Surrogate-model predictions

With estimated HSE06, we obtain for a complex of Sr on the Ti sublattice and N on the O sublattice at nearest-neighbour separation in rutile TiO2 [P42/mnm] a stabilization energy of the pair in N_O(-1) + Sr_Ti(-2) → N_O–Sr_Ti(-3) of -0.43 eV.

With ML-estimated r2SCAN, we obtain for the Ca_Sc-V_Sc pair carrying total charge -4 in bixbyite Sc2O3 a migration barrier of 2.54 eV.

Calculations on the P_O-Zr_Al pair in corundum (Al2O3) with ML-HSE06 (remark: shallow levels aren't counted) yield a 0/-1 ionization level above the VBM of 6.72 eV.

With ML-estimated HSE06, we obtain for a single Cl interstitial adjacent to the La-on-Ge substitution in rutile GeO2 (remark: shallow levels aren't counted) a ε(+1/0) − E_V of 0.78 eV.

With ML-HSE06, we obtain for the La_Sn-Sn_O pair in litharge-type SnO (remark: shallow levels aren't counted) a transition level above valence band (+4/+3) of 0.16 eV.

Calculations on substitutional Mg on the Si site immediately neighbouring Mg substituting for Hf in hafnon, HfSiO4 with ML-HSE06 yield a pair binding energy (Mg_Hf(-1) + Mg_Si(0) → Mg_Hf–Mg_Si(-1)) of 1.41 eV.

Calculations on He_i(0) in Ga2O3 (β-phase) with ML-estimated r2SCAN yield an activation energy for migration of 0.56 eV.

Calculations on the Fe_Zn-V_Zn pair with charge 0 in ZnSe [F-43m] (zinc-blende) with ML-r2SCAN yield a migration barrier of 1.51 eV.

With estimated HSE06, we obtain for Ga at a La site next to Ge substituting for La in A-type La2O3 an energy lowering upon pairing, Ga_La(-2) + Ge_La(-3) → Ga_La–Ge_La(-5) of -0.06 eV.

Calculations on a single O atom replacing As and interstitial Li on neighbouring sites in zinc-blende GaAs [F-43m] with surrogate HSE06 yield a binding energy (positive if they attract) (between neutral defects) of 1.33 eV.

With ML-estimated HSE06, we obtain for Ca substituting for Si next to W substituting for Zr in zircon, ZrSiO4 (remark: shallow levels aren't counted) a transition level above valence band (+1/0) of 1.16 eV.

With ML-HSE06, we obtain for the first-neighbour pair formed by Ta substituting for Si and N substituting for O in Si2N2O [Cmc21] (remark: shallow levels aren't counted) a location of ε(+1/0) above the valence band edge of 0.84 eV.

With estimated HSE06, we obtain for substitutional Hf on the Ga site and the N-on-P substitution on neighbouring sites in zinc-blende GaP a Fermi-level-dependent binding energy at mid-gap of 0.23 eV.

With ML-HSE06, we obtain for an O atom occupying a S site next to an extra, interstitial Fe atom in zinc-blende ZnS a binding energy (positive if they attract) (between neutral defects) of 0.33 eV.

Calculations on the C_Si-Li_i complex in beta-Si3N4 with ML-predicted HSE06 (remark: shallow levels aren't counted) yield a +1/0 transition level relative to the CBM (downward) of 2.82 eV.

Calculations on As-site O with an adjacent As vacancy in charge state -2 in AlAs (zinc-blende) with surrogate r2SCAN yield a migration barrier of 3.07 eV.

Calculations on a C atom occupying a Te site next to a P_Te substitution in zinc-blende ZnTe with surrogate HSE06 yield a binding energy (positive if they attract) (Fermi level at mid-gap) of -0.47 eV.

Calculations on the F_O-La_Hf pair in monoclinic HfO2 with ML-HSE06 yield a binding energy for F_O(+1) + La_Hf(-1) → F_O–La_Hf(0) of 0.56 eV.

Calculations on a complex of Cl on the C site and Mg in place of one C atom in 4H-SiC [P63mc] with ML-predicted HSE06 (remark: shallow levels aren't counted) yield a thermodynamic charge transition level (+2/+1) from the valence band of 0.94 eV.

Calculations on Ga at a B site next to interstitial Be in bulk hexagonal BN with ML-predicted HSE06 yield a binding energy of the pair in charge state +2 of 0.71 eV.

Calculations on interstitial F diffusion in CdTe [F-43m] (zinc-blende, charge -1) with ML-r2SCAN yield a long-range migration barrier of 0.92 eV.

Calculations on a complex of Be at a Zr site and interstitial H in Hf0.5Zr0.5O2 in hafnia's polar orthorhombic form, with Hf and Zr in alternate (001) planes with surrogate HSE06 yield a binding energy (positive if they attract) (Be_Zr(-2) + H_i(+1) → Be_Zr–H_i(-1)) of 1.35 eV.

Calculations on S on O's site next to interstitial N in α-quartz SiO2 with ML-estimated HSE06 yield a pair binding energy for a Fermi level at the valence band's top of 0.36 eV.

With ML-HSE06, we obtain for a nearest-neighbor pair of Cl replacing an O atom and B at a Mg site in rock-salt MgO a fixed-charge binding energy (q = -1) of 2.39 eV.

With surrogate HSE06, we obtain for interstitial F next to interstitial Ni in germanium (remark: shallow levels aren't counted) a +1/-1 charge-state transition energy above the VBM of 0.11 eV.

With ML-predicted HSE06, we obtain for the Mo_Sr-Zn_Sr complex in tetragonal SrTiO3 (remark: shallow levels aren't counted) a ε(0/-2) − E_V of 3.29 eV.

With ML-estimated r2SCAN, we obtain for Ge interstitial carrying total charge +4 in SnO2 (rutile) an activation energy for migration of 0.5 eV.

Calculations on Si on N's site next to Zr on Al's site in wurtzite AlN with estimated HSE06 yield a E_B (neutral) of 3.07 eV.

With ML-estimated HSE06, we obtain for a complex of an extra, interstitial carbon atom and a nitrogen interstitial in bixbyite Y2O3 a charge-conserving binding energy for C_i(-2) + N_i(-3) → C_i–N_i(-5) of -1.14 eV.

Calculations on Ta at a B site beside a Si atom occupying a B site in zinc-blende BAs with estimated HSE06 (remark: shallow levels aren't counted) yield a +2/+1 charge-state transition energy above the VBM of 0.83 eV.

With estimated HSE06, we obtain for the Ga_P-Ni_i pair in zinc-blende InP (remark: shallow levels aren't counted) an energy of the +2/+1 transition above the valence band top of 0.23 eV.

With surrogate HSE06, we obtain for the Si-on-Mo substitution and F occupying one S site side by side in 2H-MoS2 (remark: shallow levels aren't counted) a 0/-1 charge-state transition energy above the VBM of 0.34 eV.